Fe64NiSi63 (space group Pm-3m)
functional: ML-DFT (r2SCAN)
abs((N_↑ − N_↓)/(N_↑ + N_↓)) at EF: 3.3 %